# Properties predicted by machine learning for real and hypothetical materials (not first-principles results)

Zn8Cu7NiAu20 intermetallic in No. 71 was studied in ML-DFT (r2SCAN), where its bare plasma frequency ωpl equals 6.2 eV. Within ML-DFT (r2SCAN), C16H14OS in No. 7 is found to have a directionally averaged lattice thermal conductivity κl at 300 K for a monoisotopic composition (Peierls–Boltzmann equation, r2SCAN) of 1.4 W m⁻¹ K⁻¹.